Surrogate-model predictions

* cubic NaBr(100)/tetragonal InGaP2(001) [zincblende (100)]: ML-estimated r²SCAN+rVV10 interfacial work of separation 0.49 J/m^2
* fcc Ni(110)/cubic YH2(111): ML-estimated r²SCAN+rVV10 interfacial work of separation 2.76 J/m^2
* cubic ScS(100)/cubic AuZn(111): ML-estimated r²SCAN+rVV10 interfacial work of separation 1.39 J/m^2
* hexagonal AuSn(10-11)/bcc Na(110): ML-estimated r²SCAN+rVV10 interfacial work of separation 1.55 J/m^2
* cubic NbC(100)/cubic C(111): ML-estimated r²SCAN+rVV10 (remark: this method failed a lab check: work of separation) interfacial work of separation 3.85 J/m^2
* cubic Ca(100)/hexagonal VB2(10-11): ML-estimated r²SCAN+rVV10 interfacial work of separation 2.17 J/m^2
* Rh(001) on LaAlO3(11−20) (rhombohedral perovskite structure): ML-estimated r²SCAN+rVV10 (remark: this method failed a lab check: a work of adhesion's change between two substrates) interfacial work of separation 1.73 J/m^2
* hexagonal InN(11-20)/tetragonal Ba2SnO4(001): ML-estimated r²SCAN+rVV10 interfacial work of separation 1.59 J/m^2
* Ta(110) in contact with HfSi2(101): ML-estimated r²SCAN+rVV10 (remark: this method has passed no lab check, and failed one on pairs that react) interfacial work of separation 4.06 J/m^2
* rhombohedral Al4C3(0001)/cubic Ar(111): ML-estimated r²SCAN+rVV10 interfacial work of separation 0.18 J/m^2
* Cmcm CrB(021) on Pm-3m ThRh3(111): ML-estimated r²SCAN+rVV10 interfacial work of separation 5.29 J/m^2
* cubic YB6(110)/perovskite Ti3AlC(100): ML-estimated r²SCAN+rVV10 interfacial work of separation 4.29 J/m^2